Learned estimates of DFT results for real and hypothetical materials:

| Crystal | Space group | Method | Result |
|---|---|---|---|
| FeRh5Al2 | I4/mmm | ML-r2SCAN | modulus of elasticity 281 GPa |
| monoclinic Ir5 Ni4 Pt1 | P2_1/m, monoclinic | ML-r2SCAN | optical reflectivity R at 550 nm 74 % |